Machine-learning estimates, not calculations

[surrogate HSE06] wurtzite ZnO, first-neighbour pair formed by Ta at a site normally held by Zn and substitutional Li on the Zn site (remark: shallow levels aren't counted): transition level above valence band (+2/+1) = 2.2 eV